Estimated by a model fitted to DFT

[estimated r²SCAN+rVV10] LiGa(111) grown on TaNi₃(001): work of separation = 2.28 J/m²